A fitted model's guesses for materials that may not exist (not calculations)

| compound | method | remark | result |
|---|---|---|---|
| In0.3125Al0.125Ga0.5625N/Zn0.75Mg0.25O heterojunction, coherently strained to (0001)-oriented GaN | ML-HSE06 with spin–orbit coupling | this method failed a lab check | valence-band edge of In0.3125Al0.125Ga0.5625N above that of Mg0.25Zn0.75O 0.4 eV |
| In0.25Ga0.75As0.5625Sb0.4375/Hg0.1875Cd0.8125S0.875Se0.125 on InP(001) | ML-HSE06 with spin–orbit coupling | this method failed a lab check | valence-band edge of In0.25Ga0.75As0.5625Sb0.4375 above that of Hg0.1875Cd0.8125S0.875Se0.125 1.5 eV |